{"formula": "FeGe/O-terminated diamond (100)", "xc": "ML-r²SCAN", "interface energy per unit area [J m-2]": -1.19}
{"formula": "PtGa₂/Ga₂AsSb (001)", "xc": "ML-r²SCAN", "interface energy per unit area [J m-2]": 0.75}
{"formula": "CuS/ZnO (10-10)", "xc": "ML-r²SCAN", "interface energy per unit area [J m-2]": 1.21}
{"formula": "TiN/Si (111), with Se segregation", "xc": "ML-r²SCAN", "interface energy per unit area [J m-2]": 1.46}
{"formula": "V₂Ga₅/SiGe (100)", "xc": "ML-r²SCAN", "interface energy per unit area [J m-2]": 1.06}
{"formula": "Y₂C/CdZnTe₂ (001)", "xc": "ML-r²SCAN", "interface energy per unit area [J m-2]": -1.12}
{"formula": "Zr₂Ga/β-Ga₂O₃ (001)", "xc": "ML-r²SCAN", "interface energy per unit area [J m-2]": -2.35}
{"formula": "NiSb/F-terminated diamond (111)", "xc": "ML-r²SCAN", "interface energy per unit area [J m-2]": -4.68}
{"formula": "Zr2Ni on BP(001)", "xc": "ML-r²SCAN", "interface energy per unit area [J m-2]": 0.08}
{"formula": "CuAl/c-BN (001)", "xc": "ML-r²SCAN", "interface energy per unit area [J m-2]": 3.20}
{"formula": "Sr₅Ge₃/H-terminated diamond (111)", "xc": "ML-r²SCAN", "interface energy per unit area [J m-2]": -0.44}
{"formula": "YAu/Si (110)", "xc": "ML-r²SCAN", "interface energy per unit area [J m-2]": 0.38}
{"formula": "TiOs on SiGe(001)", "xc": "ML-r²SCAN", "interface energy per unit area [J m-2]": 1.23}
{"formula": "ScCu/ZnS (001)", "xc": "ML-r²SCAN", "interface energy per unit area [J m-2]": -1.51}
{"formula": "CaGe₂/GaSb (100)", "xc": "ML-r²SCAN", "interface energy per unit area [J m-2]": -0.22}
{"formula": "NbPtSi/AlGaN₂ (10-10)", "xc": "ML-r²SCAN", "interface energy per unit area [J m-2]": 1.94}
{"formula": "Sc₃CoC₄/AlN (000-1)", "xc": "ML-r²SCAN", "interface energy per unit area [J m-2]": 1.71}
{"formula": "ScGa/BeTe (001)", "xc": "ML-r²SCAN", "interface energy per unit area [J m-2]": -0.25}
{"formula": "ScIr on Ge(001)", "xc": "ML-r²SCAN", "interface energy per unit area [J m-2]": 0.69}
{"formula": "Re on Si(001)", "xc": "ML-r²SCAN", "interface energy per unit area [J m-2]": 1.08}
{"formula": "La3Sn7 on c-BN(110)", "xc": "ML-r²SCAN", "interface energy per unit area [J m-2]": 2.94}
{"formula": "TiAl₂/β-Ga₂O₃ (001)", "xc": "ML-r²SCAN", "interface energy per unit area [J m-2]": -1.65}
{"formula": "CaAg/Ge (110)", "xc": "ML-r²SCAN", "interface energy per unit area [J m-2]": -0.48}
{"formula": "CuAl2 on AlN(0001)", "xc": "ML-r²SCAN", "interface energy per unit area [J m-2]": 1.58}
{"formula": "YIr/AlAs (110)", "xc": "ML-r²SCAN", "interface energy per unit area [J m-2]": 0.02}
{"formula": "VPt₃/AlN (0001)", "xc": "ML-r²SCAN", "interface energy per unit area [J m-2]": 1.87}
{"formula": "NbGa3 on InP(001)", "xc": "ML-r²SCAN", "interface energy per unit area [J m-2]": 0.93}
{"formula": "LaPt₅/ZnTe (110)", "xc": "ML-r²SCAN", "interface energy per unit area [J m-2]": 0.42}
{"formula": "NbCr₂/diamond (111)", "xc": "ML-r²SCAN", "interface energy per unit area [J m-2]": 3.12}
{"formula": "W₅Si₃/Si (110)", "xc": "ML-r²SCAN", "interface energy per unit area [J m-2]": 1.42}
{"formula": "Ti₅Ge₃/AlGaAs₂ (001)", "xc": "ML-r²SCAN", "interface energy per unit area [J m-2]": 0.51}